Surrogate-model predictions

crystal & functional & ideal work of separation (W$_{sep}$) [J/m^2] \\
\hline
orthorhombic Ag$_{3}$Sn(001) grown on hexagonal Ru$_{2}$B$_{3}$(10$\bar{1}$2) & ML-r2SCAN+rVV10 & 2.73 \\